# A fitted model's guesses for real and hypothetical materials

When beryllium zirconium iodide (BeZr6I12) (R-3, #148) (300 K) is calculated with ML-r2SCAN meta-GGA, the isotopically pure lattice thermal conductivity is 0.88 W m⁻¹ K⁻¹. We ran ML-r2SCAN meta-GGA on terbium yttrium hafnium sulfide (TbYHfS5) (P1, #1) (300 K) and found that its isotopically pure lattice thermal conductivity is 2.88 W m⁻¹ K⁻¹. When lithium phosphate (Pmn2_1, #31) is calculated with ML-r2SCAN meta-GGA, the isotopically pure average lattice thermal conductivity at room temperature (r2SCAN, BTE) is 17.4 W m⁻¹ K⁻¹. When ZnInAsS (R3m, #160) is calculated with ML-r2SCAN meta-GGA, the isotopically pure average lattice thermal conductivity at room temperature (r2SCAN, BTE) is 8.6 W m⁻¹ K⁻¹. When strontium zinc silicide (Sr3ZnSi2) (P2_1/c, #14) is calculated with ML-r2SCAN meta-GGA, the isotopically pure average lattice thermal conductivity at room temperature (r2SCAN, BTE) is 1.64 W m⁻¹ K⁻¹. We ran ML-r2SCAN+rVV10 on potassium indium gallium chloride (KInGa2Cl8) (P-3m1, #164) (300 K) and found that its isotopically pure lattice thermal conductivity is 0.36 W m⁻¹ K⁻¹. When Cd5TeAu2S7 (I4/m, #87) (300 K) is calculated with ML-r2SCAN+rVV10, the isotopically pure lattice thermal conductivity is 1.62 W m⁻¹ K⁻¹. We ran ML-r2SCAN+rVV10 on thallium indium phosphide (TlIn3P4) (P-43m, #215) (temperature: 300) and found that its isotopically pure average lattice thermal conductivity at room temperature (r2SCAN, BTE) is 23.8 W m⁻¹ K⁻¹. We ran ML-r2SCAN+rVV10 on CsCuP2S6 (I4/mcm) and found that its isotopically pure average lattice thermal conductivity at room temperature (r2SCAN, BTE) is 0.71 W m⁻¹ K⁻¹. We ran ML-r2SCAN meta-GGA on strontium copper manganese oxide (Sr2CuMnO6) (R3, #146) (300 K) and found that its isotopically pure lattice thermal conductivity is 3.3 W m⁻¹ K⁻¹. When NaInPo2 (I4/mcm, #140) is calculated with ML-r2SCAN meta-GGA, the isotopically pure average lattice thermal conductivity at room temperature (r2SCAN, BTE) is 0.64 W m⁻¹ K⁻¹. When yttrium iron bismuth oxide (YFe3Bi4O12) (Pmm2, #25) (300 K) is calculated with ML-r2SCAN+U, the isotopically pure lattice thermal conductivity is 2.28 W m⁻¹ K⁻¹. We ran ML-r2SCAN meta-GGA on YbTlGe2Se2O12 (Cm, #8) (300 K) and found that its isotopically pure lattice thermal conductivity is 2.21 W m⁻¹ K⁻¹. We ran ML-r2SCAN meta-GGA on Na14Nb3Bi3O20 (P1) (temperature: 300) and found that its isotopically pure average lattice thermal conductivity at room temperature (r2SCAN, BTE) is 1.37 W m⁻¹ K⁻¹. When zirconium titanium oxide (Zr2TiO6) (C2/c, #15) (300 K) is calculated with ML-r2SCAN meta-GGA, the isotopically pure lattice thermal conductivity is 4.4 W m⁻¹ K⁻¹. When RbNa2As (Fm-3m) is calculated with ML-r2SCAN+rVV10, the isotopically pure average lattice thermal conductivity at room temperature (r2SCAN, BTE) is 1.11 W m⁻¹ K⁻¹. We ran ML-r2SCAN meta-GGA on MgScHfN3 (C2/m) (temperature: 300) and found that its isotopically pure average lattice thermal conductivity at room temperature (r2SCAN, BTE) is 13.4 W m⁻¹ K⁻¹. We ran ML-r2SCAN meta-GGA on copper molybdate (P-1, #2) (300 K) and found that its isotopically pure lattice thermal conductivity is 4.8 W m⁻¹ K⁻¹. We ran ML-r2SCAN+rVV10 on lanthanum copper magnesium selenide (LaCuMg2Se4) (Cmcm, #63) (300 K) and found that its isotopically pure lattice thermal conductivity is 1.63 W m⁻¹ K⁻¹. We ran ML-r2SCAN meta-GGA on Cs4ZnGeSb2Te2 (Pccm, #49) (temperature: 300) and found that its isotopically pure average lattice thermal conductivity at room temperature (r2SCAN, BTE) is 0.44 W m⁻¹ K⁻¹. We ran ML-r2SCAN meta-GGA on ordered CsYIn0.5Ga0.5Te3 (P6_3/mmc, #194) (temperature: 300) and found that its isotopically pure average lattice thermal conductivity at room temperature (r2SCAN, BTE) is 0.64 W m⁻¹ K⁻¹. We ran ML-r2SCAN meta-GGA on lithium aluminum gold sulfide (LiAl8Au7S16) (I4_1cd, #110) (300 K) and found that its isotopically pure lattice thermal conductivity is 0.84 W m⁻¹ K⁻¹. We ran ML-r2SCAN meta-GGA on half-Heusler NaCdAs (300 K) and found that its isotopically pure lattice thermal conductivity is 2.98 W m⁻¹ K⁻¹. We ran ML-r2SCAN meta-GGA on Zr3SiF8 (P-43m, #215) and found that its isotopically pure average lattice thermal conductivity at room temperature (r2SCAN, BTE) is 4.3 W m⁻¹ K⁻¹.